orthorhombic BaB₂Se₆(001) on a cubic GaP(110) substrate by ML-r2SCAN+rVV10 with HSE06 band edges -> valence band discontinuity ΔEv (positive if higher in the film) -0.47 eV